{"compound": "Sr2MgRu4Pb3O16", "space_group": "Imm2, no. 44", "method": "ML-DFT (r2SCAN)", "bulk modulus B_0 [GPa]": 153}
{"compound": "Ti2Nb2BiC2S", "space_group": "I4mm, no. 107", "method": "ML-DFT (r2SCAN)", "bulk modulus B_0 [GPa]": 122}
{"compound": "Ce2TiSe4", "space_group": "I-4, no. 82", "method": "ML-r2SCAN+rVV10", "bulk modulus B_0 [GPa]": 63}
{"compound": "Li2Sr3VN6", "space_group": "C2/m, no. 12", "method": "ML-DFT (PBEsol)", "bulk modulus B_0 [GPa]": 79}